Crystal; Method; Interfacial energy per unit area (γ_int) [J m⁻²]
Ti3Sb/SiGe(110) interface; ML-r²SCAN; 0.05
NbIr/GaAs(110) interface; ML-r²SCAN; 0.97
TaIr/Ge(111) interface; ML-r²SCAN; 0.99
VSi2/GaSb(110) interface; ML-r²SCAN; 1.57
NbZn3 on GaSb(001); ML-r²SCAN; 0.99
Ti3Pt/AlSb(110) interface; ML-r²SCAN; 0.54
PtSn/AlSb(110) interface; ML-r²SCAN; 0.24
ZrPt3 on 4H-SiC(000-1); ML-r²SCAN; 1.21
PdSn3 on 4H-SiC(0001); ML-r²SCAN; 1.54
HfRh3 on diamond(001); ML-r²SCAN; 3.97
YPd3/ZnO(000-1) interface; ML-r²SCAN; -0.69
Mo3Ga/4H-SiC(000-1) interface; ML-r²SCAN; 2.15